Estimated by a model fitted to DFT

[ML-estimated HSE06 hybrid DFT] 4H-carborundum, boron-zinc pair (B_C–Zn_C): binding energy (positive if they attract) (B_C(-1) + Zn_C(-1) → B_C–Zn_C(-2)) = 0.02 eV
[ML-HSE06 hybrid DFT] cubic Y2O3 (Ia-3), In on Y's site next to Si on Y's site (remark: shallow levels aren't counted): transition level below conduction band (-2/-3) = 0.27 eV
[ML-predicted HSE06 hybrid DFT] monoclinic gallia, fluorine-fluorine pair (F_O–Fᵢ): binding energy (positive if they attract) (F_O(+1) + F_i(+1) → F_O–F_i(+2)) = -0.02 eV
[surrogate HSE06 hybrid DFT] hexagonal gallium(III) nitride, beryllium-fluorine pair (Beᵢ–Fᵢ): binding energy (positive if they attract) (between neutral defects) = 4.14 eV